The following values are all machine-learning estimates of the named functional's results, rather than calculations or measurements. Some random noise has been added.

The estimated r2SCAN+rVV10 value of the relaxed separation work for Co(0001) on Ta3N5(011) (pseudobrookite structure) with an amount of B equivalent to 0.62 ML between them (remark: this method failed its lab check) is about 2.4 J/m².
At the estimated HSE06 level, the neutral complex binding energy for the nearest-neighbour configuration of substitutional Bi on the Ce site and P at a site normally held by Ce in fluorite CeO2 is about 2.8 eV.
Density functional theory with estimated r2SCAN puts the best-site segregation energy (interface minus semiconductor interior) for a substitutional Sb atom at the interface that SiGe(001) forms with Pd (remark: an idealized interface) at about -0.84 eV.
We report the estimated HSE06 neutral complex binding energy for the N interstitial and Na on the Ge sublattice on neighbouring sites in Ge as about 2.4 eV.
In this work, the defect-defect binding energy for Cd at a site normally held by Al with interstitial Pt as its nearest neighbour in α-Al2O3 (remark: all defects neutral) at the estimated HSE06 level is about 6.0 eV.
Checked the estimated r2SCAN relaxed adhesion energy (work per area to split the interface, minimized over which surface keeps the impurity) for a layer of Au(001) on a substrate of scheelite-type HfGeO4(001) with C impurities at 8.5e14 cm⁻² sandwiched between them (remark: not checked against measurements) and got 0.4 J/m2.
Method: estimated r2SCAN; property: work of separation after relaxation; structure: a layer of Pt(111) on a substrate of delafossite-type PtCoO2(01-12) with 9.7 atoms/nm² of S sandwiched between them (remark: not checked against measurements); value: 0.89 J/m².
Estimated r2SCAN | Al(001) in contact with NaF(110) (rock salt structure) across an interface containing C at a dose of 9.0e14 cm^-2 (remark: not checked against measurements) | relaxed interfacial work of separation | 0.9 J/m2
We report the estimated r2SCAN relaxed adhesion energy (work per area to split the interface, minimized over which surface keeps the impurity) for Cu(111) on orthorhombic perovskite-type LaGaO3(100) with 11.7 atoms of C per square nanometre where the two meet (remark: not checked against measurements) as 0.8 J/m².
The estimated HSE06 defect binding energy (pair and separate parts all uncharged, positive means bound) for B at an interstitial site with an interstitial F atom as its nearest neighbour in germanium is 1.62 eV.
We consider Ag(111) in contact with Ta-ended TaB2(0001) (aluminium diboride structure) across an interface containing Cl impurities at 1.0e15 cm⁻² (remark: not checked against measurements), for which the estimated r2SCAN relaxed work of adhesion is about 0.1 J/m2.
Property: pair binding energy (neutral charge states, negative if unbound); system: a complex of P substituting for O and a single La atom replacing Mg at nearest-neighbour separation in rock-salt MgO; estimated HSE06 value: 4.59 eV.
What does estimated r2SCAN give for the interface segregation energy (referenced to the dopant inside the semiconductor, negative if the best interface site attracts it) of the ScCu/Si(001) heterointerface hosting a single Mo interstitial (remark: an idealized interface)? -2.9 eV.
The predicted segregation energy (final minus initial energy as the dopant leaves the semiconductor interior for the best interface site) for an interstitial F atom placed at the ZrB12-on-Si(110) interface (remark: an idealized interface), using estimated r2SCAN, is -0.7 eV.
